Estimates, from a fitted model

# ML-estimated elastic stiffness constant C33 [GPa]; ML-estimated melting point [K]
Sr₀.₅Ce₀.₅ 23.5 1000
TlGeBr₃ 24.0 470
SeO 80 500
NiKBr₃ 41.7 910
Zn3Ta2CoO9 264 1700
Ge0.98Ti0.02O2 216 1400
HoB2Fe2C 289 2000